Surrogate-model predictions

Within ML-predicted HSE06, a complex of lanthanum substituting for gallium and lithium in place of one gallium atom in monoclinic Ga2O3 (remark: shallow levels aren't counted) is found to have a 0/-1 level, VBM-referenced of 1.81 eV.

Within estimated HSE06, a nearest-neighbor pair of interstitial Cu and Mg on the In site in bixbyite In2O3 (remark: shallow levels aren't counted) is found to have a transition level above valence band (+1/0) of 2.01 eV.